# Values estimated by a neural network for materials that may not exist (not calculations)

Mg2Al2Se3S2 (P-3m1) | ML-HSE | electronic polarisability: 27.1 Å³ per formula unit
BiIn21Sc3S41 (P1, triclinic) | ML-r2SCAN+U and PBEsol+U | largest shear d: 18.4 pC/N